## amorphous Ga–Ge–As–S (19 at.% Ga, 42 at.% Ge, 5 at.% As and 34 at.% S)
ML-r²SCAN+D3 results
remark: a learned potential made the glass
predicted electronic gap not counting tail states: 1.51 eV

## AsBBeCs2O8Ti (space group Pc)
ML-r2SCAN results
bulk elastic modulus: 45.6 GPa

## CoLa2O6Si (space group C2221), at 300 K
ML-r²SCAN+U results
lattice thermal conductivity κ_l in the absence of isotopic disorder: 2.57 W/(m K)

## MnTe2 bilayer
ML-r²SCAN+rVV10 results
remark: this method failed a lab check
interfacial work of separation: 0.384 J/m²

## TaI2Br (space group Cmcm)
ML-HSE06 results
predicted band gap: 1.03 eV

## Ca2CdO4Sr (space group R-3m), Ga-for-O substitution (Ga(O))
ML-HSE06 results
remark: further charges may be stable
(0/+) charge transition level above the VBM: 2.74 eV

## CCa2Cl2N2 (space group P21/c), at 300 K
ML-r2SCAN results
lattice thermal conductivity κ_l in the absence of isotopic disorder: 3.11 W/(m K)

## AlNiO5S (space group P21)
ML-TASK results
predicted band gap: 2.21 eV

## (103) Al2La3Mn6ScSn8 surface (space group I4/mmm)
ML-r2SCAN results
WF: 3.83 eV

## AgAuSe2Te2 (space group P2/c)
ML-HSE06 results
predicted band gap: 0.03 eV

## GdBiTaV5O18 (space group P-1)
ML-HSE06 with spin-orbit coupling where it matters, over all directions results
conduction-band effective mass: 2.61 m_0

## Mg15In5Co4Cu12Pd4 (space group P-3m1)
ML-r2SCAN results
predicted band gap: 0.00 eV

## amorphous Bi60Al26Li14 oxide
ML-r2SCAN results
remark: a learned potential made the glass
static dielectric constant: 19.1

## barysilite-type O7Pb3Si2
ML-r2SCAN results
remark: without LO-TO splitting
maximum zone-center phonon frequency (no LO-TO splitting): 1010 1/cm

## Al2Fe3Nb (space group P-3m1)
ML-r2SCAN results
electron-phonon resistivity at 300 K: 58 μΩ·cm

## SrBi2La4O10 (space group P-1)
ML-r2SCAN results
remark: without LO-TO splitting
maximum zone-center phonon frequency (no LO-TO splitting): 596 1/cm